Sr3Ca2AlGa5Ni4 [No. 12] by ML-r2SCAN -> plasma frequency 3.25 eV
Ti5Rh6Cu [No. 71] by ML-r2SCAN -> plasma frequency 3.00 eV